Learned estimates of DFT results for real and hypothetical materials (not calculations).

1. Cu₃TaTe₄ (copper tantalum telluride) in #215, Fe_Cu center: ML-hybrid DFT (HSE06) (remark: further charges may be stable) E(+/0) - E_VBM 0.3 eV
2. Pd(001) on MgF2(100) (rutile structure): ML-r²SCAN+rVV10 with HSE06 band edges electron Schottky barrier 3.1 eV
3. GdLu₃Sc₄O₁₂ (gadolinium lutetium scandium oxide) in #14: ML-r²SCAN+U (remark: without LO-TO splitting) highest optical phonon frequency at Γ 689 cm-1
4. Y₄Al₂Co₄PC₃ (111) surface in #99: ML-DFT (r2SCAN) WF 3.6 eV
5. K₃YOs₂O₉ (potassium yttrium osmium oxide) in #164, (0001)-oriented surface: an ML model of the study of adsorption in HSE06+D4 (starting from r²SCAN's structures) adsorption energy E_ads of CO calculated using HSE06 with the D4 dispersion correction -1.0 eV
6. BaAlScO4 in Ama2: ML-DFT (r2SCAN) estimated E_gap 4.4 eV
7. amorphous Al41Si34Mg25 oxide: ML-hybrid DFT (HSE06) (remark: a learned potential made the glass) estimated gap with tail states 5.3 eV
8. LaZr₄S₈ (lanthanum zirconium sulfide) in #166, neutral Va_S center, under sulfur-rich conditions: ML-DFT (r2SCAN) E_form 4.1 eV
9. tetragonal Sr₃SiO₅(110) covered by rhombohedral LiPb(112̄0): ML-r²SCAN+rVV10 (remark: this method failed a lab check) work of separation (WoS) 1.1 J m⁻²
10. Zn₈Ge₄Si₄BiP₁₅ in #1: ML-HSEsol (remark: without LO-TO splitting) highest optical phonon frequency at Γ 493 cm-1
11. LiCuAl₂S₄ (lithium copper aluminum sulfide) in #36: ML-DFT (r2SCAN) hole effective mass mp* 2.4 m_e
12. CaCrO₄·H₂O in #61: ML-DFT (r2SCAN) incompressibility 53 GPa
13. melt-quenched amorphous (Ta₂O₅)₀.₄₈₉(WO₃)₀.₄₇₃(B₂O₃)₀.₀₃₈: ML-r²SCAN with HSE06's shift (remark: a learned potential made the glass; this method failed a lab check) estimated Tauc optical gap 4.2 eV
14. FePd₃ intermetallic in #194: ML-DFT (r2SCAN) electron-phonon resistivity at 300 K 9 micro-ohm cm
15. film of In(101) on B₂O₃(011̄1): ML-r²SCAN+rVV10 with HSE06 band edges electron Schottky barrier 2.7 eV
16. Al₂Tl₅CdAtCl₁₂ in #12: ML-r²SCAN+rVV10 and HSE06 ion-clamped dielectric constant 3.6
17. Mn₃Co intermetallic in #194, pair of Co_Mn and Mn_Co antisite defects, charge: 0: ML-DFT (r2SCAN) formation energy of a pair of neighbouring anti-site defects 0.0 eV
18. Nd5Sb3 in P63/mcm: ML-DFT (r2SCAN) incompressibility 63 GPa
19. Bi₈TeSe₇ in #3: ML-r²SCAN+rVV10 estimated E_gap 0.0 eV
20. NbGa₃–InAlP₂(001) interface: ML-r²SCAN with HSE06 band edges (remark: this method failed a lab check) electron Schottky barrier 1.0 eV
21. K₃LiWO₅ (potassium lithium tungsten oxide) in #2: ML-DFT (r2SCAN) total (electronic + ionic) dielectric constant 8
22. amorphous Y0.66La0.14Nb0.12Si0.08O1.66: ML-r²SCAN+rVV10 (remark: a learned potential made the glass) mass density ρm 5.2 g/cc
23. interface of Al₀.₈₁₂₅Ga₀.₁₈₇₅N with In₀.₃₁₂₅Al₀.₆₈₇₅N grown on GaN(101̄0): ML-HSE06 + SOC (remark: this method failed a lab check) conduction band lineup (In₀.₃₁₂₅Al₀.₆₈₇₅N measured from Al₀.₈₁₂₅Ga₀.₁₈₇₅N) -1.1 eV
24. Cs₂SO₄·8H₂O in #2: ML-r²SCAN+rVV10 CBM effective mass 0.5 m_e